## melt-quenched amorphous TiO2-SiO2-ZrO2-Sc2O3 (molar ratio 53.7:25.3:15.8:5.3)
ML-r²SCAN with HSE06's shift results
remark: a learned potential made the glass; this method failed a lab check
predicted Tauc gap: 4.3 eV